Machine-learning estimates, not calculations

compound  space group  case  method  remark  result
rutile GeO2  -  Br at a site normally held by O directly beside Sb substituting for Ge  ML-predicted HSE06  shallow levels aren't counted  transition level for +2/0 relative to the VBM 3.72 eV
θ-Al2O3  -  Fe_Al-C_i complex  ML-HSE06  shallow levels aren't counted  +2/+1 level, VBM-referenced 1.32 eV
monoclinic HfO2  -  W on Hf's site next to interstitial Cu  estimated HSE06  shallow levels aren't counted  transition level above valence band (+4/+3) 1.73 eV
wurtzite GaN  -  nearest-neighbour configuration of Y occupying one Ga site and one Cu atom in an interstitial position  estimated HSE06  shallow levels aren't counted  location of ε(+2/+1) above the valence band edge 0.59 eV
beta-Si3N4  P63/m  nearest-neighbor pair of the silicon vacancy and yttrium replacing a silicon atom  estimated HSE06  shallow levels aren't counted  ε(-3/-4) above the valence band maximum 3.68 eV
4H-silicon carbide  -  complex formed by vanadium in an interstitial position and Be incorporated on the C sublattice  ML-estimated HSE06 hybrid DFT  shallow levels aren't counted  transition level ε(+2/+1) measured from the VBM 0.65 eV